Surrogate-model predictions for real and hypothetical materials.

With ML-r²SCAN+rVV10, we obtain for a hexagonal Mg(0001)/trigonal Co2AlSi2(0001) junction a contact potential difference V_CPD of -1.26 eV.